Calculated results with some random noise added

Q: What does approximate HSE06 give for N on O's site next to Sn on Si's site in alpha-quartz SiO2 (P3221) (remark: the host may rearrange around N_O–Sn_Si(+3); N_O–Sn_Si(+3) may not be converged; the host may rearrange around N_O–Sn_Si(+2))?
A: The trap level Et − Ev (2+/3+) is -0.01 eV.

Task: estimate the approximate HSE06 result for the Ge–S complex (Ge_Ga–S_O) in β-Ga2O3.
Answer: trap level Et − Ev (1+/3+) 1.23 eV

Q: What does approximate HSE06 give for the Sr–Cu complex (Sr_Hf–Cu_i) in monoclinic HfO2 (P21/c, No. 14)?
A: The trap level Et − Ev (1+/2+) is 0.54 eV.

Q: What does approximate HSE06 give for a sulfur–tungsten divacancy (V_S–V_W) in 2H-WS2 (P63/mmc, No. 194)?
A: The binding energy of the complex ((V_S-V_W)^{2-} from V_S^{0} + V_W^{2-}, positive = bound) is 2.18 eV.

Task: estimate the approximate HSE06 result for the As–As complex (As_Ga–As_Ga) in cubic GaAs.
Answer: trap level Et − Ev (2+/3+) -0.05 eV

Task: estimate the approximate HSE06 result for the B–Mg complex (B_Ga–Mg_Ga) in hexagonal GaN.
Answer: binding energy of the complex (neutral pair from neutral constituents, positive = bound) 0.74 eV

Task: estimate the approximate HSE06 result for Zr on Sc's site next to a vacancy of O in cubic Sc2O3 (Ia-3).
Answer: binding energy of the complex ((Zr_Sc-V_O)^{2-} from Zr_Sc^{1-} + V_O^{1-}, positive = bound) 0.54 eV

Task: estimate the approximate HSE06 result for the Mg–N complex (Mg_Hf–N_O) in monoclinic ordered Hf0.5Zr0.5O2 (Pc, No. 7) (compositionally ordered alloy).
Answer: trap level Et − Ev (2+/3+) 0.8 eV